Properties predicted by machine learning (not simulated directly).

Calculations on the Rh impurity in Pt at T = 400 K with ML-r2SCAN meta-GGA yield a free energy of grain boundary segregation of 0.06 eV.

Calculations on the P-4m2 InGaSb₂(100) [zincblende (110)]/F-43m InP(100) heterojunction with ML-r2SCAN+rVV10 with HSE06 band edges yield a VBM of InGaSb₂ relative to InP of 0.92 eV.

Calculations on a Fm-3m Th(100)/P4/nmm WO₃(001) junction with ML-r2SCAN+rVV10 (remark: this method failed a lab check) yield an ideal work of separation of 3.56 J/m².

With ML-r2SCAN meta-GGA, we obtain for La₁₃Y₂MgAl₂Cu₁₀ (Cmmm, No. 65) a modulus of rigidity of 20.8 GPa.

With ML-r2SCAN+rVV10, we obtain for K₂TlPaSe₄ (P2/m, No. 10) an electron band mass of 7.8 m_0.

With ML-r2SCAN+U, we obtain for a (010)-oriented surface of MnWO₄ (Cmcm, No. 63) (from the bulk band edges) an ionisation energy of 7.17 eV.

With ML-r2SCAN+rVV10, we obtain for a P6₃/mmc Tm(10-11)/Fm-3m PrH₂(111) junction (remark: this method failed a lab check) an ideal work of separation of 1.74 J/m².

Calculations on CrHf3S8 (R-3m) with ML-r2SCAN+rVV10 yield an estimated E_gap of 0.00 eV.

Calculations on amorphous Al0.7Si0.3Te0.37N0.86 on 4H-SiC with ML-r2SCAN with hybrid band edges (remark: a learned potential made the glass; this method failed a lab check) yield a ΔEc (Al₀.₇Si₀.₃Te₀.₃₇N₀.₈₆ relative to 4H-SiC) of 0.67 eV.

With ML-r2SCAN meta-GGA, we obtain for Yb₂Al₇InCu₃ (P4₂/mmc, No. 131) a bulk elastic modulus of 84 GPa.

Calculations on ordered Sr₀.₅Ca₂.₅P₂ (P-3m1, No. 164) with ML-r2SCAN meta-GGA (remark: without LO-TO splitting) yield a maximum zone-center phonon frequency (no LO-TO splitting) of 298 cm^-1.

Calculations on amorphous La₂₆Te₇₄ with ML-r2SCAN+rVV10 (remark: a learned potential made the glass) yield a dens. of 5.84 g cm⁻³.

With ML-r2SCAN meta-GGA, we obtain for MgGaCu₆Ag₉Pd₂₇ (P4/mmm, No. 123) an estimated E_gap of 0.00 eV.

With ML-HSE06 + SOC, we obtain for the junction between In₀.₈₁₂₅Al₀.₁₈₇₅P and Al₀.₃₇₅Ga₀.₆₂₅As₀.₅Sb₀.₅, strained to InP (001) (remark: this method failed a lab check) a CBM of Al₀.₃₇₅Ga₀.₆₂₅As₀.₅Sb₀.₅ relative to In₀.₈₁₂₅Al₀.₁₈₇₅P of 0.29 eV.

Calculations on a (0001)-oriented surface of Ce₂N₂O (P-3m1, No. 164) (from the bulk band edges) with ML-HSE06 hybrid DFT yield an ionisation energy of 5.69 eV.

With ML-HSE06 hybrid DFT, we obtain for N on Te's site in GaTe (P63/mmc) (remark: further charges may be stable) an acceptor level (0/−1) above Ev of 0.06 eV.

Calculations on sulfur on the antimony site in Ag₃SbS₄ (Pmn2₁, No. 31) with ML-HSE06 hybrid DFT (remark: further charges may be stable) yield a donor level (+1/0) above Ev of 0.66 eV.

With ML-RPBE, we obtain for the (100) surface of Ba6NiAg2 (P21/c) a DFT-RPBE CO adsorption energy of -1.06 eV.

Calculations on SmGdO₂(O₂) (Cm, No. 8) with ML-r2SCAN meta-GGA yield a modulus of rigidity of 61 GPa.

With ML-r2SCAN+rVV10, we obtain for P6/mmm YbSi2(11-20) on Cmcm Ta3N5(110) (remark: this method failed a lab check) an ideal work of separation of 1.49 J/m².

With ML-r2SCAN+rVV10 with HSE06 band edges, we obtain for fluorine replacing sulfur in Sr₂SnS₄ (Ama2, No. 40) (in the growth that favours it most) (remark: further charges may be stable) a formation energy for EF in the middle of the band gap of 1.28 eV.

With ML-r2SCAN+rVV10, we obtain for GaAlTe2 (R3m) a modulus of rigidity of 16.1 GPa.

With ML-r2SCAN with HSE06 band edges, we obtain for a film of Ni₄B₃ on AlN(000-1) (remark: this method failed a lab check) an electron Schottky barrier of 2.11 eV.

Calculations on a (112)-oriented surface of ordered Mg₀.₅Cd₀.₅S (P-4m2, No. 115) with ML-r2SCAN meta-GGA yield an ionisation energy of 6.52 eV.